SrGd₂O₄ (Pnma); ML-r²SCAN; mean longitudinal polar phonon 59.2 meV
Mn3Bi12Te14Se7 (C2/m); ML-r2SCAN+rVV10 and r2SCAN; mean longitudinal polar phonon 17.0 meV